# Values estimated by a neural network for known or invented materials (not calculations)

Lu7LaO12 [I212121] was studied in ML-DFT (r2SCAN), where its total (electronic + ionic) dielectric constant equals 13.7.

Within ML-r2SCAN+rVV10 and HSE06, NaCaSb [P-62m] is found to have a total (electronic + ionic) dielectric constant of 14.5.

Sr2VO3(AsO4) [Cm] was studied in ML-DFT (r2SCAN), where its total (electronic + ionic) dielectric constant equals 7.9.

TlAu(IO3)4 [C2] was studied in ML-DFT (r2SCAN), where its total (electronic + ionic) dielectric constant equals 12.0.